Neural-network predictions for materials that may not exist (not first-principles results):

ML-r2SCAN+rVV10 run on Cs2HgO2(001) covered by Sr(0001) (remark: this method failed a lab check) finished: work of separation = 0.48 J/m^2
ML-r2SCAN+rVV10 run on cubic CdSe(110) covered by Co3O4(110) (remark: this method failed a lab check) finished: work of separation = 1.05 J/m^2
ML-r2SCAN+rVV10 run on Ti2AlC(0001) covered by TbHg(110) (remark: this method failed a lab check) finished: work of separation = 3.06 J/m^2
ML-r2SCAN+rVV10 run on Pnma GeSe(001) on R-3m Bi2Se3(0001) (remark: this method failed a lab check) finished: work of separation = 0.27 J/m^2
ML-r2SCAN+rVV10 run on BaZnO2(10-10) covered by PtIn2(111) (remark: this method failed a lab check) finished: work of separation = 1.31 J/m^2
ML-r2SCAN+rVV10 run on SrUO4(01-12) covered by NiGe(101) (remark: this method failed a lab check) finished: work of separation = 1.12 J/m^2
ML-r2SCAN+rVV10 run on Bi2MgO6(101) covered by ZrW2(111) (remark: this method failed a lab check) finished: work of separation = 6.71 J/m^2
ML-r2SCAN+rVV10 run on AlSb(111)B covered by SrCaSi(001) (remark: this method failed a lab check) finished: work of separation = 1.57 J/m^2
ML-r2SCAN+rVV10 run on Mg(10-11) covered by Sn(110), lattice match 3 (remark: this method failed a lab check) finished: work of separation = 1.39 J/m^2
ML-r2SCAN+rVV10 run on Im-3m Fe(110) on Pm-3m HgCu(110) (remark: this method failed a lab check) finished: work of separation = 3.15 J/m^2
ML-r2SCAN+rVV10 run on Im-3m Li(110) on Immm K2PtS2(001) (remark: this method failed a lab check) finished: work of separation = 0.37 J/m^2
ML-r2SCAN+rVV10 run on AgBr(100) covered by NbO2(100) (remark: this method failed a lab check) finished: work of separation = 0.64 J/m^2